Surrogate-model predictions

compound & method & remark & work of separation [J/m²] \\
\hline
Ta2AlC(0001) [P6_3/mmc] on top of CdS(10-10) [P6_3mc] & ML-r2SCAN+rVV10 & this method failed a lab check: work of separation & 2.38 \\
MnGa(001) [P4/mmm] on top of Ag3Sn(100) [Pmmn] & ML-r2SCAN+rVV10 & - & 2.53 \\
Y4C5(100) [Pbam] on top of LaCuO2(01-12) [R-3m] & ML-r2SCAN+rVV10 & this method failed a lab check: work of separation & 1.32 \\
Be(0001) [P6_3/mmc] on top of HoS(100) [Fm-3m] & ML-r2SCAN+rVV10 & - & 1.59 \\
I-42d MgGeP2(110) on P63/mmc LaSeF(10-12) & ML-r2SCAN+rVV10 & - & 1.02 \\
Fddd TiSi2(010) on Pm-3m Ti3InN(100) & ML-r2SCAN+rVV10 & - & 3.25 \\
K(110)/MgB-terminated MgB2(10−14) & ML-r2SCAN+rVV10 & this method has passed no lab check, and failed one on pairs that react & 0.88 \\
Ca(001)/Mo2N(100) & ML-r2SCAN+rVV10 & this method has passed no lab check, and failed one on pairs that react & 1.86 \\